| formula | symmetry | theory | estimated energy gap [eV] |
|---|---|---|---|
| orthorhombic Rb<sub>2</sub>AlNb<sub>2</sub>O<sub>7</sub>Cl | Pca2<sub>1</sub> | ML-hybrid DFT (HSE06) | 5.00 |
| orthorhombic YHf<sub>2</sub>F<sub>11</sub> | Ibam | ML-hybrid DFT (HSE06) | 9.00 |